These calculated values have been blurred a little, so none is exact.

With the approximate r2SCAN meta-GGA functional, the top of the highest hop in which the guest moves for Al migration by the vacancy mechanism in C (Fd-3m, diamond-cubic, on C's site, paired with a vacancy of C, charge -2, unpaired electrons: 1) (remark: The r2SCAN search in the smaller supercell gave a path whose top lies 0.2 eV above this path's highest saddle in that same cell) works out to 7.20 eV.
Evaluating the segregation energy from the bulk for Al for Si in plane 4 (site 8, with 4 Si as neighbours) at a contact of amorphous Ti0.50Si0.50 on Si, wide sample 7 with approximate r²SCAN (VASP, relaxed, force limit: 0.01) gives about -0.8 eV.
For reference, the approximate r²SCAN+rVV10 work of separation for P6/mmm LaGa2(0001) on Fd-3m C(111) (remark: this method failed a lab check: work of separation) is about 4.56 J/m².
The approximate r2SCAN meta-GGA lowest energy found relative to the nearest pair (charge +2, 3.92 Å apart) for Nb(Hf)–F(O) in monoclinic hafnium dioxide is -0.24 eV.
If approximate r2SCAN meta-GGA is used for Pd(i) diffusion in corundum aluminium oxide (R-3c, #167, q = 0), the resulting upper bound on the migration barrier (in all three dimensions) is 2.04 eV.
The electron barrier from the first layer into the second for a Zn0.625Mg0.375S0.875Se0.125/ZnSe heterostructure grown on ZnSe(001), according to approximate HSE06 + SOC, is about -0.13 eV.
The approximate PBE0 data give the transition level above valence band (+1/0) for Si on Hf's site next to Y on Hf's site in HfSiO4 (I41/amd) (remark: the host may rearrange around Si_Hf–Y_Hf(+1)) as about 0.27 eV.
Entry for F on O's site next to interstitial H in HfO2 (Pca21): approximate HSE06 hybrid DFT metastable transition level below conduction band (0/-1) = 0.44 eV.
The predicted binding energy (positive if they attract) (between neutral defects) for H(i)–Ta(Hf) in polar orthorhombic hafnium dioxide (Pca21, #29), using approximate HSE06 hybrid DFT, is about 2.73 eV.
